A fitted model's guesses for possibly hypothetical materials (not calculations)

1. VN(100)/PrN(100) Schottky contact: ML-r²SCAN+rVV10 with HSE06 band edges (remark: this method failed a lab check; 4f levels left out) electron barrier -0.41 eV
2. Cu(110)/Sr₃SiO(010) Schottky contact: ML-r²SCAN+rVV10 with HSE06 band edges (remark: this method failed a lab check) electron barrier 0.82 eV
3. W₅Si₃(100)/BaSnO₃(100) Schottky contact: ML-r²SCAN+rVV10 with HSE06 band edges (remark: this method failed a lab check) electron barrier -0.39 eV
4. Cmcm BaPd(010) on P63/mmc YSF(10-10): ML-r²SCAN+rVV10 with HSE06 band edges (remark: this method failed a lab check) electron barrier 0.05 eV
5. Al(100)/Zn₂V₂O₇(110) Schottky contact, coincidence cell 2: ML-r²SCAN+rVV10 with HSE06 band edges (remark: this method failed a lab check) electron barrier 0.24 eV
6. P63/mmc Ru(10-11) on P63/mmc LiNbO2(0001): ML-r²SCAN+rVV10 with HSE06 band edges (remark: this method failed a lab check) electron barrier 2.22 eV
7. 1T'-MoTe₂(001)/HfS₃(001) Schottky contact: ML-r²SCAN+rVV10 with HSE06 band edges (remark: this method failed a lab check) electron barrier 0.34 eV
8. PdTe(101̄1)/In₄Sn₃O₁₂(001) Schottky contact: ML-r²SCAN+rVV10 with HSE06 band edges (remark: this method failed a lab check) electron barrier -0.02 eV